Estimates from a network trained on simulations for possibly hypothetical materials (not calculations):

ML-r2SCAN+rVV10 and r2SCAN run on ZnGa2Te3S (space group No. 1) finished: maximum thickness-shear-mode (TSM) coupling coefficient k² = 0.4 %
ML-r2SCAN and HSE06 run on double perovskite NaLaMgWO6 (space group No. 4) finished: maximum thickness-shear-mode (TSM) coupling coefficient k² = 1.4 %
ML-r2SCAN and HSE06 run on Gd3NiBS7 (space group No. 173) finished: maximum thickness-shear-mode (TSM) coupling coefficient k² = 4.6 %
ML-r²SCAN run on silver zinc indium telluride (AgZn3InTe5) (space group No. 4) finished: maximum thickness-shear-mode (TSM) coupling coefficient k² = 0.1 %
ML-r²SCAN run on Be14Si14Sb21As2P8 (space group C2) finished: maximum thickness-shear-mode (TSM) coupling coefficient k² = 0.2 %
ML-r²SCAN run on platinum sulfide (PtS) (space group No. 19) finished: maximum thickness-shear-mode (TSM) coupling coefficient k² = 0.3 %
ML-r2SCAN+rVV10 and r2SCAN run on scandium mercury zinc selenide (ScHgZn2Se4) (space group No. 121) finished: maximum thickness-shear-mode (TSM) coupling coefficient k² = 2.3 %
ML-r2SCAN+U and HSE06 run on tin iron bromide (SnFe3Br8) (space group No. 8) finished: maximum thickness-shear-mode (TSM) coupling coefficient k² = 1.6 %
ML-r2SCAN+rVV10 and r2SCAN run on TaAg3TeSO2 (space group No. 46) finished: maximum thickness-shear-mode (TSM) coupling coefficient k² = 3.2 %
ML-r2SCAN+rVV10 and r2SCAN run on InBiAsP (space group R3m) finished: maximum thickness-shear-mode (TSM) coupling coefficient k² = 0.8 %
ML-r2SCAN+rVV10 and HSE06 run on thallium vanadium bismuth selenide (TlVBi2Se6) (space group No. 1) finished: maximum thickness-shear-mode (TSM) coupling coefficient k² = 18.3 %
ML-r²SCAN run on sodium protactinium niobium oxide (Na2PaNbO6) (space group No. 99) finished: maximum thickness-shear-mode (TSM) coupling coefficient k² = 14.4 %
ML-r²SCAN run on copper zinc gallium selenide (CuZn2GaSe4) (space group No. 121) finished: maximum thickness-shear-mode (TSM) coupling coefficient k² = 0.0 %
ML-r2SCAN+U and HSE06 run on Be3Mn4Si3O12Se (space group No. 218) finished: maximum thickness-shear-mode (TSM) coupling coefficient k² = 0.9 %
ML-r²SCAN run on strontium zinc tungsten nitride (Sr2ZnWN4) (space group No. 46) finished: maximum thickness-shear-mode (TSM) coupling coefficient k² = 11.6 %
ML-r2SCAN+rVV10 and r2SCAN run on SrLaAsSe (space group No. 160) finished: maximum thickness-shear-mode (TSM) coupling coefficient k² = 0.3 %
ML-r2SCAN+U and HSE06 run on magnesium scandium oxide (MgSc4O8) (space group No. 1) finished: maximum thickness-shear-mode (TSM) coupling coefficient k² = 3.4 %
ML-r2SCAN+rVV10 and r2SCAN run on mercury chloride (HgCl2) (space group No. 122) finished: maximum thickness-shear-mode (TSM) coupling coefficient k² = 12.9 %
ML-r²SCAN run on nickel strontium oxide (NiSrO2) (space group No. 115) finished: maximum thickness-shear-mode (TSM) coupling coefficient k² = 10.4 %
ML-r²SCAN run on magnesium mercury telluride (Mg2HgTe3) (space group No. 169) finished: maximum thickness-shear-mode (TSM) coupling coefficient k² = 0.9 %
ML-r2SCAN+U and HSE06 run on Ti2GeO6 (space group No. 6) finished: maximum thickness-shear-mode (TSM) coupling coefficient k² = 6.6 %
ML-r²SCAN run on SrIn2Sb2O7 (space group No. 155) finished: maximum thickness-shear-mode (TSM) coupling coefficient k² = 0.5 %
ML-r²SCAN run on RaNbO2N (space group No. 99) finished: maximum thickness-shear-mode (TSM) coupling coefficient k² = 34.9 %
ML-r²SCAN run on CuGaTeCs (space group No. 24) finished: maximum thickness-shear-mode (TSM) coupling coefficient k² = 0.6 %
ML-r²SCAN run on intermetallic Zr2Ni2InBi (space group No. 122) finished: maximum thickness-shear-mode (TSM) coupling coefficient k² = 0.1 %
ML-r²SCAN run on RbMg2(BO3)F2 (space group R32) finished: maximum thickness-shear-mode (TSM) coupling coefficient k² = 0.1 %
ML-r²SCAN run on La2Ag2O2TeSe (space group P4mm) finished: maximum thickness-shear-mode (TSM) coupling coefficient k² = 0.2 %
ML-r²SCAN run on aluminum bismuth phosphide (AlBiP2) (space group No. 160) finished: maximum thickness-shear-mode (TSM) coupling coefficient k² = 1.8 %
ML-r2SCAN+U+rVV10 and HSE06 run on NH4Sn(NH3)O(AsO4) (space group P21) finished: maximum thickness-shear-mode (TSM) coupling coefficient k² = 2.2 %
ML-r²SCAN run on BeTiTeO6 (space group No. 149) finished: maximum thickness-shear-mode (TSM) coupling coefficient k² = 0.3 %
ML-r2SCAN+rVV10 and r2SCAN run on P2SeO6 (space group P21212) finished: maximum thickness-shear-mode (TSM) coupling coefficient k² = 1.8 %
ML-r2SCAN+rVV10 and r2SCAN run on Ag3SbSe2Te2 (space group C2) finished: maximum thickness-shear-mode (TSM) coupling coefficient k² = 2.2 %